Approximate values: calculated results with some random noise added.

At the approximate r2SCAN (Ansatz, unrelaxed, k points: 4) level, the ΔE<sub>seg</sub> (bulk reference) for P for Si in plane 5 (site 1, with 4 Si as neighbours) at a contact of amorphous Co0.50Si0.50 on Si, sample 1 is about -0.6 eV.
In the case of interstitial Ar diffusion in ZnO (zinc monoxide) (net charge 0), the upper bound on the 3D migration barrier from approximate r2SCAN is 0.90 eV.
Entry for a Na–Y defect pair (Na<sub>Ca</sub>–Y<sub>Ca</sub>) in alpha-calcium difluoride: approximate r2SCAN association energy ((Na<sub>Ca</sub>-Y<sub>Ca</sub>)<sup>0</sup> from Na<sub>Ca</sub><sup>-</sup> + Y<sub>Ca</sub><sup>+</sup>, isolated defects minus complex) = 0.9 eV.
System: a Mg–H defect pair (Mg<sub>Ti</sub>–H<sub>i</sub>) in rutile (titanium(IV) oxide) (remark: sensitive to the host's soft mode; the host may rearrange around Mg_Ti–H_i(+1)); functional: approximate HSE06; ε(+/−) − E<sub>v</sub>: about 0.6 eV.
For a S–Zn defect pair (S<sub>N</sub>–Zn<sub>Al</sub>) in AlN (aluminium nitride), we find the approximate HSE06 E<sub>c</sub> − ε(+/0) to be about 4.76 eV.
The approximate HSE06 + SOC result for the electron barrier from InAs<sub>0.1875</sub>Sb<sub>0.8125</sub> into In<sub>0.8125</sub>Ga<sub>0.1875</sub>Sb of the InAsSb (Sb fraction 0.8125)/InGaSb (In fraction 0.8125) interface, strained to InSb (001) (remark: a layer has next to no gap) is about 0.22 eV.
For the AlN/AlGaN (Al fraction 0.625) interface, strained to GaN (0001) (remark: this method failed a lab check: barrier for holes), the hole barrier from AlN into Al<sub>0.625</sub>Ga<sub>0.375</sub>N at the approximate HSE06 + SOC level of theory is about -0.09 eV.
